formula & space group & method & predicted band gap [eV] \\
\hline
LaRhCl & P4/nmm & ML-r²SCAN+rVV10 & 0.0 \\